# Output of a DFT surrogate for materials that may not exist

Formula & Symmetry & Theory & Remark & Result \\
\hline
Ca₂CdTeWO₉ & Immm & ML-GW (G0W0@r2SCAN) & - & estimated E_gap 4.62 eV \\
Cu(111) on ZnAl2O4(001) (spinel structure) & - & ML-r2SCAN+rVV10 with HSE06 band edges & - & electron injection barrier 2.64 eV \\
amorphous Zn39In32Mg18Ga11 oxide & - & ML-r2SCAN+rVV10 & a learned potential made the glass & Young's modulus 104 GPa \\
zinc indium tin phosphide ZnIn₃SnP₅ & C222 & ML-DFT-r2SCAN & - & compression modulus 70 GPa \\
ordered AlPSe₁.₅S₂.₅ & P2₁ & an ML model of an optimally tuned hybrid with spin-orbit coupling & - & estimated E_gap 3.50 eV \\
C₆H₅AgN₂O₂S & P2₁/c & ML-DFT-HSE06 & - & estimated E_gap 3.54 eV \\
Sb₇Al₃ & P6₃mc & ML-DFT-r2SCAN & - & estimated E_gap 0.68 eV \\
ScIn3 on CdS(10-10) & - & ML-DFT-r2SCAN & - & γ_int -0.50 J m⁻² \\